Learned estimates of DFT results for materials that may not exist (not simulated directly):

ML-r²SCAN gives ZnIr2Ca (space group Cmcm) a L* value of 78.3.
ML-r²SCAN predicts that Sc2GaFeGe6Mo2 (space group C2) has a L* value of 77.5.
ML-r²SCAN predicts that Ag49Na7Sb24 (space group Immm) has a L* value of 77.1.
ML-r²SCAN gives Mn8PdCa2 (space group P4/mmm) a L* value of 76.1.
ML-r²SCAN gives SrPdIrSb2 (space group P-43m) a L* value of 72.3.
ML-r²SCAN predicts that InCu3Y2 (space group Fmmm) has a L* value of 80.5.
ML-r²SCAN predicts that SnRhFe2 (space group F-43m) has a L* value of 79.3.
ML-r²SCAN predicts that MoTa7 (space group Pmmm) has a L* value of 73.1.
ML-r²SCAN+rVV10 gives BaSc6Te5 (space group C2/m) a L* value of 56.0.
ML-r²SCAN gives VGePt3 (space group C2/m) a L* value of 80.2.
ML-r²SCAN gives La6AuIr2N (space group R3) a L* value of 69.9.
ML-r²SCAN gives Ba2OGa7 (space group P4mm) a L* value of 79.3.
ML-r²SCAN gives Cr8NbHf3C6 (space group I4/mmm) a L* value of 77.7.
ML-r²SCAN predicts that AuCuGa2Ti5Y2 (space group Fm-3m) has a L* value of 77.5.
ML-r²SCAN gives Hf4CuC2Sb (space group P-6m2) a L* value of 75.5.
ML-r²SCAN+rVV10 predicts that Au2NbTaSe8 (space group P4/mmm) has a L* value of 68.3.